Estimates for ideal, clean interfaces

Pm-3m AuZn(110) on P-6m2 MoP(10-11) | estimated r2SCAN+rVV10 | interface separation energy: 2.7 J/m2
film of cubic KTaO3 (110) on hexagonal ZnO (11-20) | estimated r2SCAN+rVV10 | interface separation energy: 1.2 J/m2
film of cubic Nb3Sn (111) on bcc W (111) | estimated r2SCAN+rVV10 | interface separation energy: 5.9 J/m2
P63/mmc CuS(0001) on Pm-3m HfIr3(111) | estimated r2SCAN+rVV10 | interface separation energy: 2.5 J/m2
film of tetragonal Pd4S (110) on orthorhombic Cr3C2 (001) | estimated r2SCAN+rVV10 | interface separation energy: 4.3 J/m2
film of cubic Fe3O4 (100) on rock-salt LiF (100) | estimated r2SCAN+rVV10 (remark: this method failed a lab check: work of separation) | interface separation energy: 1.4 J/m2
film of tetragonal FePd (001) on orthorhombic Cu3Sn (100) | estimated r2SCAN+rVV10 | interface separation energy: 3.1 J/m2
Pm-3m RuAl(100) on I4/m Nb4N5(001) | estimated r2SCAN+rVV10 | interface separation energy: 5.5 J/m2
film of A15 Cr3Si (100) on rutile RuO2 (101) | estimated r2SCAN+rVV10 | interface separation energy: 3.9 J/m2
film of monoclinic TaS3 (10-1) on GaSe (0001) (P63/mmc) | estimated r2SCAN+rVV10 (remark: this method failed a lab check: work of separation) | interface separation energy: 0.2 J/m2
interface between NiAl (110) and MoB (112) (α-MoB type) | estimated r2SCAN+rVV10 (remark: this method has passed no lab check, and failed one on pairs that react) | work of interfacial separation per unit area: 3.5 J/m2
P63/mmc PtSb(10-11) on I4/mmm Ba2ZrO4(001) | estimated r2SCAN+rVV10 (remark: this method failed a lab check: work of separation) | interface separation energy: 0.9 J/m2